# Approximate values from a learned model for possibly hypothetical materials (not first-principles results)

crystal, space group, method, remark, result
mercury sodium cobalt fluoride HgNaCo2F8, Pnnm, ML-r2SCAN+U, without LO-TO splitting, highest zone-center phonon 526 cm⁻¹
potassium manganese telluride K2Mn3Te4, Ibam, ML-r2SCAN+rVV10, without LO-TO splitting, highest zone-center phonon 222 cm⁻¹
Lu4CuAgHg2Se8 (12-32), R3m, ML-r2SCAN+rVV10, -, surface energy 0.60 J/m²
glassy Al19.7Si10.2Y6.5B1.5O62, -, ML-r2SCAN+rVV10, a learned potential made the glass, Young's modulus 107 GPa
Na4MgWO6, C2/c, ML-r2SCAN+rVV10, -, formation energy -2.34 eV per atom
CaHoGa3OS6 (021), P21, ML-r2SCAN meta-GGA, -, surface energy 0.68 J/m²
"In0.75Ga0.25As/In0.4375Ga0.5625P heterojunction, strained to InP (001)", -, ML-HSE06 with spin–orbit coupling, this method failed a lab check, electron barrier from the first layer into the second 0.62 eV
SiB4CO6, F-43m, ML-r2SCAN meta-GGA, -, electronic permittivity 3.60
scandium(III) telluride, P-31c, ML-r2SCAN+rVV10, -, shear modulus 27.4 GPa
La-Pt-Sn compound La8PtSn2, C2/m, ML-r2SCAN meta-GGA, -, shear modulus 15.9 GPa
ordered NiIn0.5Ga0.5 (021), Cc, ML-r2SCAN+rVV10, -, work function 4.49 eV
a-Sc0.5Ti0.5O1.07N0.46 on top of GaAs, -, ML-r2SCAN with hybrid band edges, a learned potential made the glass; this method failed a lab check, electron barrier 0.67 eV